Neural-network predictions for materials that may not exist:

## C13H13NO2S [P21]
ML-GW (G₀W₀@r2SCAN) results
predicted lowest direct bandgap: 5.50 eV

## PuS2O9 [P-1, no. 2]
ML-r2SCAN+U results
predicted lowest direct bandgap: 1.68 eV

## Sn3Sb2TeI4 [R3m, no. 160]
ML-HSE06 hybrid DFT results
predicted lowest direct bandgap: 0.82 eV

## FeMnO2 [P3m1, no. 156]
ML-r2SCAN+U results
predicted lowest direct bandgap: 1.04 eV

## SrH2 [P-62m, no. 189]
ML-r2SCAN meta-GGA results
predicted lowest direct bandgap: 3.83 eV

## C12H10GaIN4 [P-1]
ML-r2SCAN+rVV10 results
predicted lowest direct bandgap: 2.41 eV

## NiAs2S4 [P21/c, no. 14]
ML-HSE06 hybrid DFT results
predicted lowest direct bandgap: 1.97 eV

## NbCu3BaO5 [P-1, no. 2]
ML-HSE06 hybrid DFT results
predicted lowest direct bandgap: 2.49 eV